Estimated by a model fitted to DFT

Compound  Method  Work of interfacial separation [J/m2]
α-Ta(110) on a rhombohedral LaCuO₃(112̄0) substrate  ML-r2SCAN+rVV10  6.04